compound & space group & system & method & remark & result \\
\hline
Ni(NO3)2 & Pbca & (010) surface & ML-r2SCAN+U+rVV10 & - & ionization potential 7.98 eV \\
amorphous silicon phosphorus oxide (Si$_{0.97}$P$_{0.03}$O$_{2.015}$) & - & - & ML-r2SCAN+rVV10 & a learned potential made the glass & Young's modulus 66 GPa \\